Estimated by a model fitted to DFT

ML-r2SCAN+rVV10 run on Mo2B(101) on a hexagonal La(0001) substrate finished: W_sep = 3.29 J m⁻²
ML-r2SCAN+rVV10 run on YGa2(0001) on a LiO(10-10) substrate (remark: this method failed a lab check: work of separation) finished: W_sep = 5.38 J m⁻²
ML-r2SCAN+rVV10 run on BaO(100) on an AlP(100) substrate finished: W_sep = 1.7 J m⁻²
ML-r2SCAN+rVV10 run on CuAu(101) on CaMoO4(001) (remark: this method failed a lab check: a work of adhesion's change between two substrates) finished: W_sep = 0.52 J m⁻²
ML-r2SCAN+rVV10 run on R-3m KSmS2(0001) on Pnma Bi2S3(100) finished: W_sep = 0.32 J m⁻²
ML-r2SCAN+rVV10 run on Pm-3m ScAl3(111) on P-4m2 AlInP2(100) [zincblende (110)] (remark: this method failed a lab check: work of separation) finished: W_sep = 1.49 J m⁻²
ML-r2SCAN+rVV10 run on hexagonal CdSe(11-20) on a RbErO2(10-14) substrate finished: W_sep = 0.62 J m⁻²
ML-r2SCAN+rVV10 run on SiC(110) [F-43m] on a KCl(100) substrate finished: W_sep = 0.7 J m⁻²